Machine-learning estimates, not calculations

estimated r2SCAN+rVV10 predicts that a film of TaN(112̄0) [P6̄m2] on tetragonal MoO₂(100) has a work of separation of 2.09 J/m^2.